{"compound": "monolayer MoSe₂/NiSi₂ (111) interface", "method": "ML-r2SCAN+rVV10 with HSE06 band edges", "remark": "this method failed a lab check", "electron Schottky barrier [eV]": 0.70}
{"compound": "monolayer MoSe₂/TiS₂ interface", "method": "ML-r2SCAN+rVV10 with HSE06 band edges", "remark": "this method failed a lab check", "electron Schottky barrier [eV]": 1.73}
{"compound": "monolayer WS2 on Nb(110)", "method": "ML-r2SCAN+rVV10 with HSE06 band edges", "remark": "this method failed a lab check", "electron Schottky barrier [eV]": 0.78}
{"compound": "monolayer InSe/Sc (0001) interface", "method": "ML-r2SCAN+rVV10 with HSE06 band edges", "remark": "this method failed a lab check", "electron Schottky barrier [eV]": 0.91}
{"compound": "monolayer SnO/VTe₂ interface", "method": "ML-r2SCAN+rVV10 with HSE06 band edges", "remark": "this method failed a lab check", "electron Schottky barrier [eV]": 2.52}
{"compound": "monolayer PbI₂/Ag (100) interface", "method": "ML-r2SCAN+rVV10 with HSE06 band edges", "remark": "this method failed a lab check", "electron Schottky barrier [eV]": -0.25}
{"compound": "monolayer PbI₂/Re (0001) interface", "method": "ML-r2SCAN+rVV10 with HSE06 band edges", "remark": "this method failed a lab check", "electron Schottky barrier [eV]": -0.09}
{"compound": "monolayer PtTe₂/PdBi₂ interface", "method": "ML-r2SCAN+rVV10 with HSE06 band edges", "remark": "this method failed a lab check", "electron Schottky barrier [eV]": 0.54}
{"compound": "monolayer MoSSe (Se side down) on Rh(100)", "method": "ML-r2SCAN+rVV10 with HSE06 band edges", "remark": "this method failed a lab check", "electron Schottky barrier [eV]": 1.04}
{"compound": "monolayer MoSe₂/Cd (101̄0) interface", "method": "ML-r2SCAN+rVV10 with HSE06 band edges", "remark": "this method failed a lab check", "electron Schottky barrier [eV]": 0.55}
{"compound": "monolayer α-In2Se3 (octahedral In down) on Cu(110)", "method": "ML-r2SCAN+rVV10 with HSE06 band edges", "remark": "this method failed a lab check", "electron Schottky barrier [eV]": -0.49}
{"compound": "monolayer GaSe/TiN (100) interface", "method": "ML-r2SCAN+rVV10 with HSE06 band edges", "remark": "this method failed a lab check", "electron Schottky barrier [eV]": 0.26}